| formula | functional | result |
|---|---|---|
| IrAs3 (100) (Im-3)/CsPbCl3 (100) (Pm-3m) junction | ML-r2SCAN+rVV10 with HSE06 band edges | valence band offset of IrAs3 with respect to CsPbCl3 0.64 eV |
| P (010) (Cmce)/PbSe (110) (Fm-3m) junction | ML-r2SCAN+rVV10 with HSE06 band edges | valence band offset of P with respect to PbSe 0.23 eV |
| ZrSiO4 (100) (I41/amd)/KLuS2 (0001) (R-3m) junction | ML-r2SCAN+rVV10 with HSE06 band edges | valence band offset of ZrSiO4 with respect to KLuS2 -5.56 eV |
| AgCl (110) (Fm-3m)/SrBi2O4 (100) (C2/m) junction | ML-r2SCAN+rVV10 with HSE06 band edges | valence band offset of AgCl with respect to SrBi2O4 0.38 eV |